Approximate values from a learned model for known or invented materials (not calculations):

BeSiBiP (Cc, no. 9), Bi monovacancy by ML-DFT-HSE06 (remark: further charges may be stable) => transition level ε(0/−) measured from the VBM 0.60 eV
Pb2Y2Bi4O11 (P1), (010) surface, from the bulk band edges by ML-r²SCAN+U => E_vac − E_VBM 4.75 eV
L12 Ni3Ga, neutral Ni monovacancy, Ni-rich by ML-DFT-r2SCAN => formation energy 1.43 eV
diamond(110) covered by RhGe by ML-DFT-r2SCAN => specific interfacial energy 4.27 J/m2
Mg2HgSe3 (Cc), (33-1) surface by ML-r²SCAN+rVV10 => specific surface energy 0.52 J/m2
Ti2Au (I4/mmm), Au and Ti on each other's sites, charge: 0 by ML-DFT-r2SCAN => formation energy of a close antisite pair 1.90 eV
Li3CaVN3 (R-3, no. 148) by ML-r²SCANh => ε_∞ 5.21
PdSiCr4 (P2/m, no. 10), (101) slab by ML-r²SCAN+rVV10 => work function 4.14 eV